These calculated values have been blurred a little, so none is exact.

At the approximate r²SCAN level, the shift of the band offsets (AlAs less GaAs) for AlAs on (001) GaAs with N substitution for As at the interface (1.56×10¹⁴ atoms/cm²) is about 0.00 eV.
System: C in place of Ge or Si at the interface of Ge on Si(110) (1.59×10¹⁴ per cm²); functional: approximate HSE; shift of the band offsets (Ge less Si): -0.01 eV.
This section concerns C in place of Ge or Si at the interface of Ge on Si(110) (1.59×10¹⁴ per cm²), whose shift of the band offsets (Ge less Si) in approximate r²SCAN is 0.00 eV.
The approximate r²SCAN shift of the band offsets (InAs less GaSb) for InAs on (001) GaSb with B substitution for Ga at the interface (1.33×10¹⁴ atoms/cm²) is about 0.00 eV.
System: B in place of Al or In at the interface of In0.5Al0.5As on InP(001) (1.43×10¹⁴ per cm²); functional: approximate HSE; shift of the band offsets (In0.5Al0.5As less InP): about 0.0 eV.
This section concerns Sb in place of As or P at the interface of In0.5Ga0.5As on InP(001) (1.43×10¹⁴ per cm²), whose shift of the band offsets (In0.5Ga0.5As less InP) in approximate HSE is 0.00 eV.
